{"compound": "UZn2B6", "space_group": "Immm", "system": "B and Zn on each other's sites, charge: 0", "method": "ML-DFT-r2SCAN", "formation energy of a close antisite pair [eV]": 2.53}
{"compound": "CuO4Zn", "space_group": "No. 12", "method": "ML-r2SCAN+U and HSE06", "total (electronic + ionic) dielectric constant": 10.3}
{"compound": "AlNaS2(10-11) surface", "space_group": "No. 167", "system": "from the bulk band edges", "method": "ML-DFT-r2SCAN", "E_vac − E_VBM [eV]": 5.93}
{"compound": "Ag2GeK2Si", "space_group": "No. 99", "method": "ML-r2SCAN+rVV10", "rigidity modulus [GPa]": 15.1}
{"compound": "InP/In0.25Al0.75As0.75Sb0.25 interface, coherently strained to (001)-oriented InP", "method": "ML-HSE06 + spin-orbit coupling", "remark": "this method failed a lab check", "barrier height for holes going from InP to In0.25Al0.75As0.75Sb0.25 [eV]": -0.39}
{"compound": "Rh (111)/Ni2B (101) (CuAl2 structure) stack", "method": "ML-r2SCAN+rVV10", "remark": "this method failed a lab check", "interfacial work of separation [J/m^2]": 4.65}
{"compound": "AlCd7Mg6Se7Te7(1 -1 0) surface", "space_group": "No. 1", "method": "ML-DFT-r2SCAN", "surface energy γ [J/m^2]": 0.38}
{"compound": "KO6Sc4", "space_group": "No. 11", "method": "ML-DFT-PBEsol", "rigidity modulus [GPa]": 53}